Predictions of a model fitted to DFT for real and hypothetical materials.

| compound | space group | system | method | remark | result |
|---|---|---|---|---|---|
| ThNi2Rh3 | P6/mmm | - | ML-DFT (r2SCAN) | - | formation energy per atom -0.47 eV atom⁻¹ |
| amorphous Si52Zr25Fe14B9 oxide | - | - | ML-r2SCAN+rVV10 | a learned potential made the glass | material density 3.24 g/cc |
| Sr3Cu2TaO9 | P-6m2 | - | ML-DFT (r2SCAN) | - | predicted band gap E_g 0.00 eV |
| ScIn3N4 | Cm | Sc migration by the vacancy mechanism, charge: 3, path: the easiest | ML-HSE06 on a learned potential's paths | - | E_mig 2.09 eV |
| a-Si-Y-Al-O-N (cation ratio Si:Y:Al = 71:23:6, N/(N+O) = 0.29) | - | - | an ML model of a learned potential | - | mass density ρ_m 3.26 g/cc |
| a-SiTiBiOx (Si:Ti:Bi = 57:37:6) | - | - | ML-DFT (r2SCAN) | a learned potential made the glass | static dielectric constant 8.4 |
| tetragonal Ga4Ir5V | #123 | (1 0 0) surface plane | ML-DFT (r2SCAN) | - | WF 4.50 eV |
| orthorhombic Y2LiO4 | #62 | - | ML-r2SCAN+U | - | shear elastic modulus 43.6 GPa |
| tetragonal Au2Ba2Cs2SBr8 | #139 | - | ML-hybrid DFT (HSE06) | - | predicted band gap E_g 0.70 eV |
| a-Sb–Te–Se (72 at.% Sb, 7 at.% Te and 21 at.% Se) | - | - | ML-r2SCAN+rVV10 | a learned potential made the glass | material density 5.91 g/cc |
| trigonal AlBeAsTe | #156 | V_Be | an ML model of the study of a defect (r2SCAN, against HSE06's band edges) | further charges may be stable | ΔH_f of the defect at E_F = E_VBM + E_g/2 in its most favorable growth limit 0.57 eV |
| tetragonal Cd14Po2GeSe17 | #83 | In_Cd | an ML model of the study of a defect (r2SCAN, against HSE06's band edges) | further charges may be stable | ΔH_f of the defect at E_F = E_VBM + E_g/2 in its most favorable growth limit -0.11 eV |
| Zr2Ni(110)/hexagonal Si3N4(0001) junction | - | - | ML-r2SCAN+rVV10 | this method failed a lab check | work of separation 4.17 J/m² |
| Ca0.5Sr0.5ZrO3/BiYO3 interface (substrate: LaScO3(001)) | - | - | an ML model of a dielectric-dependent hybrid + spin-orbit coupling | this method failed a lab check | barrier height for electrons going from the first layer to the second layer -0.84 eV |
| tetragonal NiCuZr2 | #99 | - | ML-DFT (r2SCAN) | - | K_0 131 GPa |
| orthorhombic AuZn3Mg4Ba2 | #59 | - | ML-DFT (r2SCAN) | - | plasma frequency 3.66 eV |
| tetragonal Sn2PtAuSr | #129 | (1 0 3) surface plane | ML-DFT (r2SCAN) | - | surface energy per unit area 0.80 J/m² |
| a-Hf-Zr-Al-O-N (cation ratio Hf:Zr:Al = 58:24:18, N/(N+O) = 0.1) | - | - | ML-r2SCAN+rVV10 | a learned potential made the glass | material density 7.74 g/cc |
| ML SnS2 supported on Re(10-10) | - | - | ML-r2SCAN+rVV10 | - | unrelaxed work of separation W_sep 7.59 J/m² |
| tetragonal InPd2SrGe | #129 | - | ML-DFT (r2SCAN) | - | shear elastic modulus 22.6 GPa |
| a-As–Sb–Se (14 at.% As, 51 at.% Sb and 35 at.% Se) | - | - | ML-r2SCAN+rVV10 | a learned potential made the glass | material density 5.56 g/cc |
| rhombohedral SnLa2CaO6 | #146 | (0001) surface plane, from the bulk band edges | ML-hybrid DFT (HSE06) | - | IP 4.46 eV |
| PdCu on 6H-SiC(0001) | - | - | ML-DFT (r2SCAN) | - | interfacial energy γ 0.86 J/m² |
| OsRe on amorphous SiO2 | - | - | ML-DFT (r2SCAN) | a learned potential made the glass | unrelaxed work of separation 1.04 J/m² |
| monoclinic WAlSr3N5 | #15 | (0 2 1) surface plane | ML-r2SCAN+rVV10 | - | surface energy per unit area 1.24 J/m² |
| P63/mmc Ho(10-10) on P42/mnm CrO2(110), fit 4 | - | - | ML-r2SCAN+rVV10 | this method failed a lab check | work of separation 5.98 J/m² |
| N in Ni at 900 K | - | - | ML-DFT (r2SCAN) | - | ΔG_seg at grain boundaries -0.79 eV |
| hexagonal Ni2MnTi3Te8 | #194 | - | ML-r2SCAN+D4 | - | predicted band gap E_g 0.00 eV |
| monoclinic YNaI4 | #10 | - | ML-hybrid DFT (HSE06) | - | predicted band gap E_g 3.22 eV |
| amorphous As oxynitride with 30% N | - | - | an ML model of a learned potential | - | mass density ρ_m 3.96 g/cc |
| monoclinic RaHg3Cd3O7HCl | #8 | - | ML-hybrid DFT (HSE06) | - | predicted band gap E_g 2.20 eV |
| In0.125Al0.3125Ga0.5625As/In0.875Ga0.125P on GaAs(001) | - | - | ML-HSE06 + spin-orbit coupling | this method failed a lab check | barrier height for holes going from the first layer to the second layer 0.23 eV |